Surrogate-model predictions (not simulated directly).

crystal & space group & functional & estimated band gap [eV] \\
\hline
TlAlTiSiO6 & I41/a & ML-r2SCAN+U & 4.14 \\
Zn2MoGa & F-43m & ML-r2SCAN & 0.00 \\